Compound; Space group; System; Theory; Remark; Result
a-Te27Si9Sb12S52; -; -; ML-r2SCAN+D3; a learned potential made the glass; predicted gap without tail states 1.44 eV
Gd2MgGeO6; R-3; -; ML-DFT (r2SCAN); -; average LTC at 300 K excluding isotope scattering, from r2SCAN Boltzmann transport calculations 2.88 W/m·K
ordered Mg0.25Hg0.25Cd0.5Te; I-4; (211) slab, from the bulk band edges; ML-DFT (r2SCAN); -; ionization energy 5.67 eV
Ti7Cd3O4; R-3m; -; ML-DFT (r2SCAN); -; electron-phonon resistivity at 300 K 76 micro-ohm cm
Si2SbH7Cl6O5; C2/c; -; ML-r2SCAN+rVV10; -; electron effective mass 4.5 m_0
CaPSbO6; P-31c; -; ML-hybrid DFT (HSE06); -; clamped-ion dielectric permittivity ε(∞) 3.09
LiFeCo2CuO6; Imma; -; ML-r2SCAN+U; -; modulus of elasticity in shear 78 GPa
W (110)/LaScO3 (001); -; -; ML-r2SCAN+rVV10 with HSE06 band edges; -; Schottky barrier Φ_n 1.77 eV
AuCu on c-BN(110); -; -; ML-r2SCAN with HSE06 band edges; this method failed a lab check; Schottky barrier Φ_n 2.52 eV
ordered Mg0.75Zn0.25O; Cm; Li atom occupying a Zn lattice site; ML-DD-RSH-CAM; further charges may be stable; (1+/0) thermodynamic transition level above the valence band edge 1.24 eV
La7Sc9NbGa14; P31m; (0001) slab; ML-RPBE; -; adsorption energy of OH calculated with the RPBE functional -1.89 eV
Ca2HfZrS6; P21/c; (10-1) surface, from the bulk band edges; ML-hybrid DFT (HSE06); -; ionization energy 6.44 eV